ML-r2SCAN meta-GGA predicts that YAg5Au2 in Immm, no. 71 has a plasma frequency of 5.39 eV.

ML-r2SCAN meta-GGA gives SrRhRuP2 in I-4m2 a plasma frequency of 3.74 eV.

ML-r2SCAN meta-GGA predicts that Sc4ZrAg in P4/mmm, no. 123 has a plasma frequency of 2.84 eV.

ML-r2SCAN+rVV10 predicts that Ce5Hf5Sb6 in P3m1, no. 156 has a plasma frequency of 2.07 eV.

ML-r2SCAN meta-GGA predicts that Ni2GaAl2 in P3m1, no. 156 has a plasma frequency of 5.43 eV.

ML-r2SCAN meta-GGA gives Ti6Fe3Hg4Mo in C2/m, no. 12 a plasma frequency of 2.67 eV.

ML-r2SCAN meta-GGA predicts that Mn4Pt5Au in P4/mmm, no. 123 has a plasma frequency of 4.05 eV.

ML-r2SCAN meta-GGA predicts that Zr4Ni7Ge6 in Imm2, no. 44 has a plasma frequency of 1.85 eV.

ML-r2SCAN meta-GGA gives SrAlCu5Te7 in P2, no. 3 a plasma frequency of 2.14 eV.

ML-r2SCAN meta-GGA predicts that LiY6Ni2 in Immm, no. 71 has a plasma energy in r2SCAN of 1.57 eV.

ML-r2SCAN meta-GGA gives Mn7B3S6 in P3m1 a plasma frequency of 0.96 eV.

ML-r2SCAN+rVV10 gives La8P4Se3 in C2/m a plasma frequency of 2.65 eV.

ML-r2SCAN meta-GGA gives Sc3Sb2Hf2 in Cmmm, no. 65 a plasma frequency of 2.59 eV.

ML-r2SCAN meta-GGA gives Sr3Mn3Ag4P2Ir3 in R3m, no. 160 a plasma frequency of 2.24 eV.

ML-r2SCAN meta-GGA gives ordered Ca2.5Ba0.5Au in I4/mcm, no. 140 a plasma frequency of 2.33 eV.

ML-r2SCAN meta-GGA predicts that Sc3In3SiIrPt4 in P-62m, no. 189 has a plasma frequency of 3.51 eV.

ML-r2SCAN meta-GGA gives BaLaCu3Ag3Rh2 in P-31m a plasma frequency of 3.57 eV.

ML-r2SCAN meta-GGA gives HfZrNi4In2 in P-6m2, no. 187 a plasma frequency of 4.09 eV.

ML-r2SCAN meta-GGA predicts that Y2Si3Ni5Sn6Ru2 in P3, no. 143 has a plasma frequency of 2.83 eV.

ML-r2SCAN meta-GGA predicts that La2NGa3 in P6_3/mmc, no. 194 has a plasma frequency of 2.56 eV.

ML-r2SCAN meta-GGA predicts that Ba2RhZn3Ge4 in P-4m2, no. 115 has a plasma frequency of 4.34 eV.

ML-r2SCAN meta-GGA gives Hf12Al3Fe5Ag9Pt3 in Pm, no. 6 a plasma frequency of 2.15 eV.

ML-r2SCAN meta-GGA gives YCu3Si2 in C2/m, no. 12 a plasma frequency of 4.13 eV.

ML-r2SCAN meta-GGA predicts that Pt2Sb in Pnma has a plasma frequency of 4.22 eV.

ML-r2SCAN meta-GGA gives Mn2Nb7NiGe3 in Cmce, no. 64 a plasma frequency of 1.92 eV.

ML-r2SCAN+U gives PbFe(BO3)2 in R-3 a plasma frequency of 1.29 eV.

ML-r2SCAN meta-GGA gives Au2GaSi2 in P-3m1, no. 164 a plasma frequency of 6.05 eV.

ML-r2SCAN meta-GGA gives La2Ni9Sc in Cmmm a plasma frequency of 2.94 eV.

ML-r2SCAN meta-GGA predicts that Ta4SiC2Cd in P-6m2, no. 187 has a plasma frequency of 3.99 eV.

ML-r2SCAN meta-GGA gives LaRhNiAl in F-43m, no. 216 a plasma frequency of 4.58 eV.

ML-r2SCAN+rVV10 predicts that SrCaAc2Se4 in P2/m, no. 10 has a plasma frequency of 3.72 eV.

ML-r2SCAN meta-GGA predicts that ZnMn2Sn in Fm-3m has a plasma frequency of 4.66 eV.